Surrogate-model predictions

Pnma Cr3C(011) on Fm-3m Rh(110) by surrogate r²SCAN+rVV10 → work of separation (WoS) 5.45 J/m^2
Fd-3m LaNi2(100) on Pm-3m SrHg(110) by surrogate r²SCAN+rVV10 → work of separation (WoS) 1.69 J/m^2
tetragonal Mo5Si3(100) deposited on hcp Os(0001) by surrogate r²SCAN+rVV10 → work of separation (WoS) 4.93 J/m^2
CsCl-type TmTl(111) deposited on orthorhombic Ag3Sn(100) by surrogate r²SCAN+rVV10 → work of separation (WoS) 1.81 J/m^2
hexagonal BaAg5(10-10) deposited on orthorhombic Si2CN4(100) by surrogate r²SCAN+rVV10 (remark: this method failed a lab check: work of separation) → work of separation (WoS) 1.5 J/m^2
rhombohedral Zr3O(0001) deposited on tetragonal InBi(001) by surrogate r²SCAN+rVV10 → work of separation (WoS) 2.14 J/m^2
CsCl-type NdCd(110) deposited on cubic SrPd2(100) by surrogate r²SCAN+rVV10 → work of separation (WoS) 2.35 J/m^2
orthorhombic BaI2(100) deposited on cubic BeSe(100) by surrogate r²SCAN+rVV10 → work of separation (WoS) 0.69 J/m^2
CsCl-type NdCd(100) deposited on orthorhombic Ru4Si3(001) by surrogate r²SCAN+rVV10 → work of separation (WoS) 3.78 J/m^2
tetragonal TiAl(001) deposited on rhombohedral Ni3Se2(11-20) by surrogate r²SCAN+rVV10 → work of separation (WoS) 4.27 J/m^2
Ca(111) bonded to MoSi2(110) by surrogate r²SCAN+rVV10 (remark: this method has passed no lab check, and failed one on pairs that react) → interfacial cleavage energy 1.97 J/m^2
cubic LaB6(111) deposited on orthorhombic CrB(010) by surrogate r²SCAN+rVV10 → work of separation (WoS) 3.24 J/m^2
tetragonal CuAu(110) deposited on 4H-CdBr2(0001) by surrogate r²SCAN+rVV10 (remark: this method failed a lab check: work of separation) → work of separation (WoS) 0.37 J/m^2
Ca(111) bonded to Ta-terminated ε-TaN-type TaN(0001) by surrogate r²SCAN+rVV10 (remark: this method has passed no lab check, and failed one on pairs that react) → interfacial cleavage energy 3.02 J/m^2
Pm-3m Sc3InN(110) on P63/mmc Cr2AlC(10-10) by surrogate r²SCAN+rVV10 → work of separation (WoS) 2.26 J/m^2
fcc Pb(100) deposited on cubic CuI(110) by surrogate r²SCAN+rVV10 (remark: this method failed a lab check: work of separation) → work of separation (WoS) 0.31 J/m^2
hexagonal Nb4AlC3(0001) deposited on cubic LaZn(110) by surrogate r²SCAN+rVV10 → work of separation (WoS) 2.87 J/m^2
orthorhombic ScSi(001) deposited on cubic NiAl(110) by surrogate r²SCAN+rVV10 → work of separation (WoS) 2.52 J/m^2
hexagonal Ru(0001) deposited on cubic Fe(100) by surrogate r²SCAN+rVV10 → work of separation (WoS) 4.75 J/m^2
Cu(001) bonded to TiSi(210) by surrogate r²SCAN+rVV10 (remark: this method has passed no lab check, and failed one on pairs that react) → interfacial cleavage energy 3.18 J/m^2
In(101) bonded to AlF3(11−20) by surrogate r²SCAN+rVV10 (remark: this method failed a lab check: a work of adhesion's change between two substrates) → interfacial cleavage energy 0.24 J/m^2
Pnma YCuS2(001) on P-3m1 Pr2O2S(0001) by surrogate r²SCAN+rVV10 → work of separation (WoS) 0.59 J/m^2
cubic TaN(100) deposited on marcasite-type CuSe2(101) by surrogate r²SCAN+rVV10 → work of separation (WoS) 1.93 J/m^2
CsCl-type NdCd(100) deposited on rhombohedral Ca2PI(10-14) by surrogate r²SCAN+rVV10 (remark: this method failed a lab check: work of separation) → work of separation (WoS) 0.92 J/m^2